{"formula": "Na0.5Ag0.5NbO3/YScO3 heterostructure on a (001) NdScO3 substrate", "xc": "an ML model of a dielectric-dependent hybrid+SOC", "remark": "this method failed a lab check", "conduction band offset ΔEc (positive if lower in Na0.5Ag0.5NbO3) [eV]": 3.35}
{"formula": "HfIr21ScZr4", "sg": "No. 164", "xc": "ML-r2SCAN", "ωp [eV]": 5.01}
{"formula": "a-SiO2/a-HfO2 heterostructure with a ternary oxide interlayer of 50 cation% Ho and 50 cation% Sr at a cation sheet density of 10.9×10¹⁴ cm⁻²", "xc": "ML-r2SCAN", "remark": "a learned potential made the glass; this method failed a lab check; the HfO2 is largely crystalline", "ΔVth [V]": -0.806}
{"formula": "Al4(Ge2Se6)3", "sg": "C2/m", "xc": "ML-r²SCAN and r²SCAN+rVV10", "low-frequency dielectric constant": 9.1}
{"formula": "V2O5", "sg": "Cc", "case": "N on O's site, in the growth that favours it most", "xc": "ML-r²SCAN with HSE06 band edges", "remark": "further charges may be stable", "defect formation energy at mid-gap [eV]": 3.64}
{"formula": "Zn4TeO3", "sg": "Pmn21", "case": "neutral Zn vacancy, Zn-rich", "xc": "ML-r²SCAN+rVV10", "formation enthalpy [eV]": 3.46}
{"formula": "amorphous In0.62Zn0.33Sn0.05Ox", "xc": "ML-r²SCAN+rVV10", "remark": "a learned potential made the glass", "density [g/cm3]": 6.55}
{"formula": "Ca5Si3 on Ga2AsP(001)", "xc": "ML-r2SCAN", "energy per unit interface area [J m⁻²]": -0.76}
{"formula": "La3In on GaSb(110)", "xc": "ML-r²SCAN with HSE06 band edges", "remark": "this method failed a lab check", "n-type Schottky barrier [eV]": 0.28}
{"formula": "Au3Bi4Y3", "sg": "No. 220", "xc": "ML-r²SCAN+rVV10", "effective mass of electrons [m₀]": 0.228}
{"formula": "FeInV6(221) slab", "sg": "No. 200", "xc": "ML-r2SCAN", "work function φ [eV]": 3.96}
{"formula": "FeLi6P7Sc2(11-3) slab", "sg": "No. 12", "xc": "ML-r2SCAN", "energy of adsorption of HCOO (r²SCAN meta-GGA) [eV]": -2.52}